| compound | space group | system | theory | remark | result |
|---|---|---|---|---|---|
| GeO₂₄Sn₈TiZr₆ | C2, #5 | Oᵢ center | ML-DD-RSH-CAM | further charges may be stable | transition level above valence band (+1/0) 0.93 eV |
| Ba2IIn3Sb4 | P-4m2 | - | ML-r2SCAN meta-GGA | - | predicted band gap 0.00 eV |
| monolayer WSi2N4 on NbS2 | - | - | ML-r2SCAN+rVV10 with HSE06 band edges | this method failed a lab check | electron barrier 2.39 eV |
| Sc2MgZn3 | P-3m1 | - | ML-r2SCAN meta-GGA | - | mean linear thermal expansion at 300 K 15.7 ppm/K |
| HfMnSi₂Zr | Amm2, #38 | - | ML-HSE06 hybrid DFT | - | predicted band gap 0.00 eV |
| In₀.₅Ga₀.₅As₀.₀₆₂₅Sb₀.₉₃₇₅–AlSb heterointerface on a (001) InAs substrate | - | - | ML-HSE06 + SOC | this method failed a lab check | hole barrier from the first layer into the second 0.56 eV |
| ErKTe₂ | R3̄m, #166 | (101̄10)-oriented surface, from the bulk band edges | ML-HSE06 hybrid DFT | 4f levels left out | ionization potential 4.74 eV |
| amorphous hafnium titanium oxide (Ti/(Hf+Ti) = 0.35) | - | - | ML-r2SCAN+rVV10 | a learned potential made the glass | formation energy -3.59 eV/atom |
| BeCs₂N₄O₁₂ | P2₁/c, #14 | Cs vacancy hopping, ion charge: 1, path: the easiest | ML-r2SCAN on a learned potential's paths | - | migration barrier 0.63 eV |
| amorphous In84Hf16 oxide | - | - | ML-r2SCAN+rVV10 | a learned potential made the glass | Young's modulus 113 GPa |
| In₇Rh₁₆Sm₈Ti | Pmma, #51 | (013)-oriented surface | ML-RPBE | - | adsorption energy of H by RPBE -0.73 eV |
| AgCl₅RbY | C2/c, #15 | - | ML-HSE06 hybrid DFT | - | predicted band gap 4.90 eV |
| F₂O₄SeSr₂ | C2/c, #15 | V(Sr) center | ML-r2SCAN with HSE06 band edges | further charges may be stable | transition level above valence band (+1/0) 0.95 eV |
| BiLiNbTc | I4₁32, #214 | - | ML-r2SCAN+rVV10 | without LO-TO splitting | highest zone-center phonon 368 cm-1 |
| Ba₃Cs₈F₂₄Mg₃Sr₂ | Fmm2, #42 | - | ML-r2SCAN meta-GGA | - | electron effective mass 0.51 m_e |
| S₂₄Sc₂₃Se₂₄W | P1, #1 | - | ML-r2SCAN meta-GGA | - | predicted band gap 0.71 eV |